ML estimates for materials that may not exist (not calculations)

## a-Ag0.27Sb0.12Se0.61
ML-r2SCAN with HSE06's shift results
remark: a learned potential made the glass; this method failed a lab check
predicted Tauc gap: 0.81 eV

## Sr2AgZrO6 (strontium silver zirconium oxide) (P1)
ML-r2SCAN meta-GGA results
hole mass: 3.7 m_e

## Hf5TiC6 (hafnium titanium carbide) (C2/m), neutral C vacancy, C-rich
ML-r2SCAN meta-GGA results
formation energy: 1.01 eV

## PbSn2O5 (Cmmm), (110) surface
ML-r2SCAN meta-GGA results
ionization energy: 5.84 eV